Within ML-r²SCAN+rVV10, amorphous La84Ti16 oxide (remark: a learned potential made the glass) is found to have a density of 6.0 g/cm³.